Pb2GaSbSe5 (Pnma), (102) surface, from the bulk band edges / ML-r2SCAN / E_vac − E_VBM: 5.33 eV
Ca3TeSe2 (P63/mmc), (20-21) surface, from the bulk band edges / ML-HSE06 / E_vac − E_VBM: 4.69 eV
LiBO2 (C2/m), (31-2) surface, from the bulk band edges / ML-r2SCAN / E_vac − E_VBM: 6.78 eV
calcium tungsten oxide CaWO4 (I41/amd), (100) surface, from the bulk band edges / ML-HSE06 / E_vac − E_VBM: 8.95 eV